A fitted model's guesses for known or invented materials (not simulated directly).

ML-r2SCAN+rVV10 on a learned potential's paths run on CaScAlSiO6 in P21/c, no. 14, Sc vacancy diffusion, ion charge: 2, path: the easiest finished: barrier height for migration = 2.44 eV
ML-HSE06 on a learned potential's paths run on Tl3VSe4 in I-43m, Tl migration by the interstitial mechanism, charge: 1, path: the easiest finished: barrier height for migration = 0.05 eV
ML-r2SCAN on a learned potential's paths run on LaMn2P in P6222, no. 180, Mn vacancy diffusion, path: the easiest finished: barrier height for migration = 0.93 eV
ML-r2SCAN on a learned potential's paths run on BaTi4Ge12 in Im-3, no. 204, Ba vacancy diffusion, path: the easiest finished: barrier height for migration = 3.15 eV
ML-HSE06 on a learned potential's paths run on Sr2Sn in Fm-3m, no. 225, Sn diffusing interstitially, path: the easiest finished: barrier height for migration = 0.87 eV
ML-r2SCAN on a learned potential's paths run on Ca3Y3NbGe2O14 in P321, Ca migration by the interstitial mechanism, charge: 2, path: the easiest finished: barrier height for migration = 0.29 eV
ML-HSE06 on a learned potential's paths run on NaFe5O8 in P-3c1, no. 165, Na vacancy diffusion, ion charge: 2, path: the easiest finished: barrier height for migration = 0.93 eV
ML-r2SCAN on a learned potential's paths run on Ti3Al4C6 in R-3m, Al migration by the interstitial mechanism, path: the easiest finished: barrier height for migration = 0.94 eV
ML-HSE06 on a learned potential's paths run on BiCoS3 in Pbcm, no. 57, Bi vacancy diffusion, ion charge: 3, path: the easiest finished: barrier height for migration = 1.54 eV
ML-r2SCAN+rVV10 on a learned potential's paths run on MnFe3Se4 in P-42m, no. 111, Fe diffusing interstitially, path: the easiest finished: barrier height for migration = 0.73 eV
ML-r2SCAN on a learned potential's paths run on CaIn in I4/mmm, In migration by the vacancy mechanism, path: the easiest finished: barrier height for migration = 0.79 eV
ML-HSE06 on a learned potential's paths run on Mg2HgS3 in Cmc21, no. 36, S diffusing interstitially, path: the easiest finished: barrier height for migration = 0.62 eV